Machine-learning estimates, not calculations

When cubic FeCo (110) deposited on orthorhombic yttrium scandate (001) is calculated with ML-estimated r2SCAN+rVV10 (remark: this method failed a lab check: work of separation), the work per unit area to separate the interface into two free surfaces is 1.8 J/m².
We ran ML-estimated r2SCAN+rVV10 on hexagonal thulium (10-10) deposited on orthorhombic Na<sub>2</sub>PtO<sub>2</sub> (011) (remark: this method failed a lab check: work of separation) and found that its work per unit area to separate the interface into two free surfaces is 1.3 J/m².
We ran ML-estimated r2SCAN+rVV10 on hafnium (0001)/Co-ended cobalt monosilicide (111) (remark: this method has passed no lab check, and failed one on pairs that react) and found that its reversible work per unit area to separate the interface into two free surfaces is 4.5 J/m².
When F-43m TbNiSb(100) on F-43m CdTe(100) is calculated with ML-estimated r2SCAN+rVV10, the work per unit area to separate the interface into two free surfaces is 1.3 J/m².
We ran ML-estimated r2SCAN+rVV10 on monoclinic niobium triselenide (001) deposited on cubic titanium nitride (100) and found that its work per unit area to separate the interface into two free surfaces is 1 J/m².
We ran ML-estimated r2SCAN+rVV10 on tetragonal niobium phosphide (103) deposited on hexagonal molybdenum monocarbide (10-10) and found that its work per unit area to separate the interface into two free surfaces is 3 J/m².
When cubic Ti<sub>3</sub>InN (100) deposited on cubic zinc selenide (110) is calculated with ML-estimated r2SCAN+rVV10 (remark: this method failed a lab check: work of separation), the work per unit area to separate the interface into two free surfaces is 1.6 J/m².
When P63/mmc NiSb(10-10) on Imm2 Cu2GeTe3(121) is calculated with ML-estimated r2SCAN+rVV10, the work per unit area to separate the interface into two free surfaces is 0.8 J/m².
When hexagonal yttrium disilicide (11-20) deposited on orthorhombic platinum silicide (101) is calculated with ML-estimated r2SCAN+rVV10, the work per unit area to separate the interface into two free surfaces is 2.3 J/m².
We ran ML-estimated r2SCAN+rVV10 on tetragonal Nb<sub>4</sub>O<sub>5</sub> (201) deposited on cubic calcium fluoride (111) (remark: this method failed a lab check: work of separation) and found that its work per unit area to separate the interface into two free surfaces is 0.8 J/m².
We ran ML-estimated r2SCAN+rVV10 on rhombohedral bismuth (0001) deposited on tin selenide (100) [Pnma] (remark: this method failed a lab check: work of separation) and found that its work per unit area to separate the interface into two free surfaces is 0.4 J/m².
When rhombohedral PtCoO<sub>2</sub> (01-12) deposited on cubic copper (100) is calculated with ML-estimated r2SCAN+rVV10, the work per unit area to separate the interface into two free surfaces is 2.5 J/m².